Estimated by a model fitted to DFT

orthorhombic Pd₃S (111)/orthorhombic WP₂ (021) stack; ML-predicted r2SCAN+rVV10; work of separation 3 J/m^2